# Properties predicted by machine learning for known or invented materials

| Compound | Theory | Remark | Elastic modulus (E) [GPa] |
|---|---|---|---|
| melt-quenched amorphous In0.41Sn0.28Ge0.22Zn0.09O1.705 | ML-r²SCAN+rVV10 | a learned potential made the glass | 104 |
| amorphous W75Hf22Ga3 oxide | ML-r²SCAN+rVV10 | a learned potential made the glass | 43.7 |
| melt-quenched amorphous S20Sb18Se62 | ML-r²SCAN+rVV10 | a learned potential made the glass | 14.9 |
| melt-quenched amorphous In22Si78 | ML-r²SCAN+rVV10 | a learned potential made the glass | 85 |
| melt-quenched amorphous SiBMgOxNy (Si:B:Mg = 56:28:16, O:N = 48:52) | ML-r²SCAN+rVV10 | a learned potential made the glass | 134 |
| melt-quenched amorphous Hf0.82Ti0.08Si0.06Ta0.04O2.02 | ML-r²SCAN+rVV10 | a learned potential made the glass | 140 |
| melt-quenched amorphous B–H (68 at.% B and 32 at.% H, density 2.627 g/cm³) | ML-r²SCAN+rVV10 | a learned potential made the glass | 452 |
| a-B15Co54Zr31 | ML-r2SCAN | a learned potential made the glass; the modulus is about 15% above a fully relaxed glass's | 130 |